# Approximate values from a learned model for real and hypothetical materials

Calculations on SrAl2HfO6 [Pnma, No. 62] with ML-DD-RSH-CAM with spin-orbit coupling yield an estimated band gap of 8.0 eV.
Calculations on In22H18 [P-1, No. 2] with ML-DFT-HSE06 yield an estimated band gap of 0.0 eV.
Calculations on Ag5InSe4 [Immm, No. 71] with ML-DFT-HSE06 yield an estimated band gap of 0.0 eV.
Calculations on BaGa4Se7 [P21] with ML-HSE06+D3 yield an estimated band gap of 2.6 eV.